Calculated results with some random noise added

When a carbon atom occupying an oxygen lattice site paired with a fluorine atom occupying an oxygen lattice site (C_{O}–F_{O}) in β-Ga2O3 is calculated with approximate HSE06 hybrid DFT (remark: the host may rearrange around C_O–F_O(+3)), the (+3/+1) charge transition level above the VBM is 2.17 eV.
We ran approximate HSE06 hybrid DFT on a hafnium atom occupying an aluminum lattice site (Hf_{Al}) in corundum (Al2O3) and found that its (+1/0) charge transition level above the VBM is 7.29 eV.
When a substitutional zinc dopant paired with interstitial carbon (Zn_{Si}–C_{i}) in diamond cubic Si is calculated with approximate HSE06 hybrid DFT (remark: Zn_Si–C_i(0) can rearrange into a lower defect; Zn_Si–C_i(0) has rearranged away from the named sites; the host may rearrange around Zn_Si–C_i(0); Zn_Si–C_i can rearrange into a lower defect), the (0/-1) charge transition level above the VBM is 0.53 eV.
We ran approximate HSE06 hybrid DFT on a magnesium atom occupying a hafnium lattice site paired with a titanium atom occupying a hafnium lattice site (Mg_{Hf}–Ti_{Hf}) in m-HfO2 (remark: Mg_Hf–Ti_Hf(-4) may not be converged) and found that its (-3/-4) charge transition level above the VBM is 5.56 eV.